A fitted model's guesses for real and hypothetical materials:

ML-r²SCAN run on V2Zr4O13 (No. 15) finished: bulk modulus B = 165 GPa
ML-r²SCAN+rVV10 run on CaBrCl (No. 147) finished: bulk modulus B = 17.7 GPa
ML-r²SCAN run on PdAg18N6S5O18 (No. 1) finished: bulk modulus B = 53 GPa
ML-r²SCAN run on Sr2In12SnSe21 (Pm) finished: bulk modulus B = 23.1 GPa
ML-r²SCAN run on GaIn3Pd4 (No. 127) finished: bulk modulus B = 133 GPa
ML-r²SCAN+D4 run on Mn3BaS4 (No. 40) finished: bulk modulus B = 45.4 GPa
ML-r²SCAN run on Be4ZnNi3 (No. 229) finished: bulk modulus B = 178 GPa
ML-r²SCAN+rVV10 run on Fe3SbS4O12 (No. 11) finished: bulk modulus B = 56 GPa
ML-r²SCAN run on Ca3Si11As4P14 (R-3) finished: bulk modulus B = 57 GPa
ML-r²SCAN run on AlZr16Si7 (No. 97) finished: bulk modulus B = 128 GPa
ML-r²SCAN run on Al15Mg4Si13N35 (No. 156) finished: bulk modulus B = 212 GPa
ML-r²SCAN run on Sc2Co2Pd3 (No. 139) finished: bulk modulus B = 142 GPa
ML-r²SCAN run on Au2BaO4 (No. 65) finished: bulk modulus B = 66 GPa
ML-r²SCAN+rVV10 run on RbRu4GaMn2Ge (I4mm) finished: bulk modulus B = 57 GPa
ML-r²SCAN run on Ga2InIr2 (No. 127) finished: bulk modulus B = 178 GPa
ML-r²SCAN run on RhNi2Sb (No. 119) finished: bulk modulus B = 200 GPa
ML-r²SCAN run on Be8MgN6 (No. 7) finished: bulk modulus B = 198 GPa
ML-r²SCAN run on Pd4BaSi4 (No. 87) finished: bulk modulus B = 110 GPa
ML-r²SCAN run on AgY2DyGe10 (No. 186) finished: bulk modulus B = 75 GPa
ML-r²SCAN run on SnHgCa2 (No. 225) finished: bulk modulus B = 40.5 GPa
ML-r²SCAN run on InAlY5La5Te8 (No. 123) finished: bulk modulus B = 58 GPa
ML-r²SCAN run on In3Zn3Sc2 (No. 6) finished: bulk modulus B = 76 GPa
ML-r²SCAN run on BiIn5Ba6 (No. 65) finished: bulk modulus B = 25.0 GPa
ML-r²SCAN run on Tb5GeTe5 (No. 12) finished: bulk modulus B = 53 GPa